Estimates, from a fitted model

Columns: ML-estimated index n; ML-estimated volume per atom [Å³/atom]; ML-estimated T_m [kelvins]; ML-estimated shear modulus [gigapascals]
Rb<sub>2</sub>NbF<sub>7</sub>, 1.4 17.26 709 11.1
Lu0.92In0.08N, 3.0 13.54 2707 129
Tm<sub>2</sub>Mg<sub>3</sub>Cu<sub>3</sub>O<sub>9</sub>, 2.2 10.74 1773 76
MgLi2Ge6N8, 2.2 11.80 1562 85
Na<sub>2</sub>CuS<sub>2</sub>O<sub>12</sub>H<sub>8</sub>, 1.5 9.81 634 17.7
Ca<sub>2</sub>H<sub>8</sub>S<sub>3</sub>N<sub>2</sub>O<sub>12</sub>, 1.6 10.14 721 16.9
ZnH<sub>4</sub>NF<sub>3</sub>, 1.5 8.72 578 17.6
Cs<sub>2</sub>Co<sub>0.97</sub>Fe<sub>0.03</sub>Cl<sub>4</sub>, 1.6 32.8 772 7.3